formula & space group & case & functional & remark & result \\
\hline
V2Mo & I4/mmm, no. 139 & - & ML-r2SCAN & - & G 42.6 GPa \\
Pnma Sr3SiO(010) on F-43m AlP(100) & - & - & ML-r2SCAN+rVV10 with HSE06 band edges & - & Ev(Sr3SiO) - Ev(AlP) 1.73 eV \\
Sr3Mo2O9(10-14) surface & R-3c, no. 167 & from the bulk band edges & ML-HSE06 & - & E_vac − E_VBM 7.55 eV \\
SiSe2 & I-42d & Se vacancy & ML-r2SCAN+rVV10 with HSE06 band edges & further charges may be stable & transition level ε(0/−) measured from the VBM 2.32 eV \\
Ca5C4I6N6Cl4 & P1, no. 1 & at 300 K & ML-r2SCAN+rVV10 & - & isotopically pure lattice thermal conductivity 0.60 W m⁻¹ K⁻¹ \\
amorphous nitrogen-hydrogen (47 at.% N and 53 at.% H, mass density 2.424 g cm⁻³) & - & - & ML-r2SCAN+rVV10 & a learned potential made the glass & formation energy relative to the pure elements -0.13 eV atom⁻¹ \\
Ca4BiSbS & I4mm & Si on Ca's site & ML-HSE06 & further charges may be stable & transition level ε(+/0) measured from the VBM 0.49 eV \\
NaCuZnF6 & P-31c, no. 163 & - & ML-HSE06 & - & predicted bandgap 3.78 eV \\